Formula & Symmetry & System & Functional & Remark & Result \\
\hline
Zn3TeSeS & Amm2 & - & ML-r2SCANh & - & electronic permittivity 6.24 \\
PbScIn$_{5}$HfB$_{8}$O$_{24}$ & #146 & temperature: 300 & ML-r2SCAN & - & mean lattice thermal conductivity with one isotope of each element at 300 K by the Boltzmann equation in r2SCAN 3.02 W/(m K) \\
Zn$_{4}$B$_{6}$O$_{12}$Se & #217 & - & ML-r2SCAN & - & shear modulus 92 GPa \\
TlI(111) covered by PbS(100) & - & - & ML-r2SCAN+rVV10 & this method failed a lab check & work of separation 0.43 J/m² \\
R-3m NaRhO2(10-14) on Pm-3m BaSnO3(100), fit 3 & - & - & ML-r2SCAN+rVV10 with HSE06 band edges & - & valence offset (film less substrate) 1.71 eV \\
TlGePb$_{2}$Br$_{9}$ & #12 & - & ML-r2SCAN+rVV10 & - & mean electron effective mass 0.76 m_e \\
non-crystalline Ge$_{0.09}$Si$_{0.05}$As$_{0.27}$Se$_{0.15}$S$_{0.44}$ & - & - & ML-r2SCAN+D3 & a learned potential made the glass & estimated gap without tail states 2.09 eV \\
Al$_{4}$Mg$_{4}$La$_{5}$ & #87 & - & ML-r2SCAN & - & plasma frequency 2.15 eV \\
non-crystalline Ni$_{0.42}$Si$_{0.5}$C$_{0.08}$ (density 2.315 g/cm³) & - & - & ML-r2SCAN+rVV10 & a learned potential made the glass & formation energy -0.01 eV/atom \\
Au$_{2}$Mg & #119 & (001) surface & ML-PBEsol & - & surface energy 1.11 J/m2 \\
a-Ni$_{0.62}$Cu$_{0.19}$Si$_{0.11}$As$_{0.08}$ & - & - & ML-r2SCAN & a learned potential made the glass & formation energy -0.15 eV/atom \\
β-Ga$_{0.75}$Al$_{1.25}$O$_{3}$/β-Sc$_{2}$O$_{3}$ heterojunction grown on β-Ga$_{2}$O$_{3}$(010) & - & - & an ML model of a dielectric-dependent hybrid + spin-orbit coupling & this method failed a lab check & electron barrier from the first layer into the second 0.03 eV \\
cesium selenide & #225 & diffusion of interstitial Se, path: the easiest & ML-HSE06 on a learned potential's paths & - & migration barrier 0.52 eV \\
BBO & #62 & - & ML-r2SCAN & - & hole mass 3.5 m_e \\
Mg2FeTi3N6 & P21/m & (001) surface & ML-r2SCAN & - & work function 3.58 eV \\
Sn$_{2}$BeMgP$_{4}$ & #82 & N$_{\mathrm{Sn}}$ center & ML-r2SCAN with HSE06 band edges & further charges may be stable & transition level above valence band (0/-1) 1.14 eV \\